Surrogate-model predictions

## film of Ti(0001) on TaGe₂(10-10)
surrogate r²SCAN+rVV10 results
work per unit area to separate the interface into two free surfaces: 4.3 J/m^2

## film of Ni₃C(10-14) on Pd(111)
surrogate r²SCAN+rVV10 results
work per unit area to separate the interface into two free surfaces: 3.5 J/m^2

## R-3m Bi3Se4(0001) on Pm-3n Nb3Te(111)
surrogate r²SCAN+rVV10 results
work per unit area to separate the interface into two free surfaces: 2.9 J/m^2

## film of MoB₂(10-14) on RuAl(100)
surrogate r²SCAN+rVV10 results
work per unit area to separate the interface into two free surfaces: 5 J/m^2

## Rh(111)/Ta₂C(01−12) stack
surrogate r²SCAN+rVV10 results
remark: this method has passed no lab check, and failed one on pairs that react
reversible work per unit area to separate the interface into two free surfaces: 4.8 J/m^2

## film of Cu₂CdSnS₄(001) on Si(111)
surrogate r²SCAN+rVV10 results
work per unit area to separate the interface into two free surfaces: 1.6 J/m^2

## film of Cs(110) on CoAl(110)
surrogate r²SCAN+rVV10 results
work per unit area to separate the interface into two free surfaces: 0.9 J/m^2

## I4/mmm Pt2Si(101) on P63/mmc Ru(0001)
surrogate r²SCAN+rVV10 results
work per unit area to separate the interface into two free surfaces: 3.5 J/m^2

## film of Ti₄O₅(001) on NbTe₄(100)
surrogate r²SCAN+rVV10 results
work per unit area to separate the interface into two free surfaces: 1.2 J/m^2

## film of LaMg₃(100) on cubic GaN(110)
surrogate r²SCAN+rVV10 results
remark: this method failed a lab check: work of separation
work per unit area to separate the interface into two free surfaces: 2.1 J/m^2

## film of PrMg₂(110) on HfW₂(110)
surrogate r²SCAN+rVV10 results
work per unit area to separate the interface into two free surfaces: 3.4 J/m^2

## film of TiS₃(10-1) on ThO₂(110)
surrogate r²SCAN+rVV10 results
work per unit area to separate the interface into two free surfaces: 0.7 J/m^2

## C2/c YNbO4(22-1) on Pmn21 Cu2CdGeS4(010)
surrogate r²SCAN+rVV10 results
work per unit area to separate the interface into two free surfaces: 0.7 J/m^2

## film of Bi₄Se₃(0001) on BaPdS₂(110)
surrogate r²SCAN+rVV10 results
remark: this method failed a lab check: work of separation
work per unit area to separate the interface into two free surfaces: 0.4 J/m^2

## film of RbAu(100) on AlP(110)
surrogate r²SCAN+rVV10 results
work per unit area to separate the interface into two free surfaces: 1.1 J/m^2

## film of Ni(111) on YCuS₂(100)
surrogate r²SCAN+rVV10 results
remark: this method failed a lab check: work of separation
work per unit area to separate the interface into two free surfaces: 1.8 J/m^2

## film of tetragonal GeO₂(101) on ZnV₂O₆(001)
surrogate r²SCAN+rVV10 results
work per unit area to separate the interface into two free surfaces: 1.4 J/m^2

## film of PrN(100) on Ba₂ZnBi₂(010)
surrogate r²SCAN+rVV10 results
work per unit area to separate the interface into two free surfaces: 0.6 J/m^2

## film of NbSe₂(0001) on tetragonal ZrO₂(100)
surrogate r²SCAN+rVV10 results
remark: this method failed a lab check: work of separation
work per unit area to separate the interface into two free surfaces: 0.5 J/m^2

## film of Pb(100) on ScGe(001)
surrogate r²SCAN+rVV10 results
work per unit area to separate the interface into two free surfaces: 1.1 J/m^2

## film of β-MoTe₂(001) on SrAgP(10-10)
surrogate r²SCAN+rVV10 results
remark: this method failed a lab check: work of separation
work per unit area to separate the interface into two free surfaces: 0.5 J/m^2

## film of Bi₂GeTe₄(0001) on Si(110)
surrogate r²SCAN+rVV10 results
work per unit area to separate the interface into two free surfaces: 0.7 J/m^2

## Sc(0001)/TiSi-terminated Ti₅Si₃(10−11) stack
surrogate r²SCAN+rVV10 results
remark: this method has passed no lab check, and failed one on pairs that react
reversible work per unit area to separate the interface into two free surfaces: 3.2 J/m^2

## P63/mmc Ti2InN(0001) on P-3m1 La2O2Se(0001)
surrogate r²SCAN+rVV10 results
remark: this method failed a lab check: work of separation
work per unit area to separate the interface into two free surfaces: 1.9 J/m^2